{"compound": "Ca2VO4", "space_group": "#8", "method": "ML-r2SCAN+U", "energy separation to the next conduction band of the same spin [eV]": 0.0}
{"compound": "Ca2NiN2", "space_group": "I4/mmm", "method": "ML-r2SCAN", "energy separation to the next conduction band of the same spin [eV]": 0.1}
{"compound": "SrMnTeS6", "space_group": "#149", "method": "ML-r2SCAN+U", "energy separation to the next conduction band of the same spin [eV]": 0.1}
{"compound": "SrErFe4O7", "space_group": "#4", "method": "ML-r2SCAN+U", "energy separation to the next conduction band of the same spin [eV]": 0.0}
{"compound": "Ba2CeMnO6", "space_group": "#15", "method": "ML-r2SCAN+U", "energy separation to the next conduction band of the same spin [eV]": 0.0}
{"compound": "SiCr2O4", "space_group": "#46", "method": "ML-r2SCAN+U", "energy separation to the next conduction band of the same spin [eV]": 0.1}
{"compound": "CuCoTi(SO4)3", "space_group": "R3c", "method": "ML-r2SCAN", "energy separation to the next conduction band of the same spin [eV]": 0.0}
{"compound": "AgCrCl6", "space_group": "#5", "method": "ML-r2SCAN+rVV10", "energy separation to the next conduction band of the same spin [eV]": 0.2}
{"compound": "SrMoOF4", "space_group": "Pbcm", "method": "ML-r2SCAN+U", "energy separation to the next conduction band of the same spin [eV]": 0.0}
{"compound": "CsCuMgF6", "space_group": "#8", "method": "ML-r2SCAN+U", "energy separation to the next conduction band of the same spin [eV]": 0.0}
{"compound": "Na5SrCeSnF15", "space_group": "#62", "method": "ML-r2SCAN", "energy separation to the next conduction band of the same spin [eV]": 0.0}
{"compound": "SrMnO2(O2)", "space_group": "#2", "method": "ML-r2SCAN+U", "energy separation to the next conduction band of the same spin [eV]": 0.1}
{"compound": "Mn(CO3)(O2)", "space_group": "#1", "method": "ML-r2SCAN+U+rVV10", "energy separation to the next conduction band of the same spin [eV]": 0.2}
{"compound": "Si16H6Cu2N16", "space_group": "#14", "method": "ML-r2SCAN+rVV10", "energy separation to the next conduction band of the same spin [eV]": 0.0}
{"compound": "NaSr2MoF8", "space_group": "P2/m", "method": "ML-r2SCAN+U", "energy separation to the next conduction band of the same spin [eV]": 0.4}
{"compound": "Na3UCl7", "space_group": "#1", "method": "ML-r2SCAN+U", "energy separation to the next conduction band of the same spin [eV]": 0.0}
{"compound": "CaRa2IrO6", "space_group": "#4", "method": "ML-r2SCAN", "energy separation to the next conduction band of the same spin [eV]": 0.2}
{"compound": "NaCoN", "space_group": "#62", "method": "ML-r2SCAN", "energy separation to the next conduction band of the same spin [eV]": 0.0}
{"compound": "MgPdRuO4", "space_group": "#173", "method": "ML-r2SCAN+U", "energy separation to the next conduction band of the same spin [eV]": 0.0}
{"compound": "RbKCuBr4", "space_group": "#11", "method": "ML-r2SCAN+rVV10", "energy separation to the next conduction band of the same spin [eV]": 0.0}
{"compound": "CsLaCr2O8", "space_group": "#164", "method": "ML-r2SCAN", "energy separation to the next conduction band of the same spin [eV]": 0.0}
{"compound": "MgFe4O8", "space_group": "#166", "method": "ML-r2SCAN+U", "energy separation to the next conduction band of the same spin [eV]": 0.2}
{"compound": "Er2MoO5", "space_group": "#84", "method": "ML-r2SCAN", "energy separation to the next conduction band of the same spin [eV]": 0.0}
{"compound": "Cs3GdI4Br2", "space_group": "C2/c", "method": "ML-r2SCAN+rVV10", "energy separation to the next conduction band of the same spin [eV]": 0.0}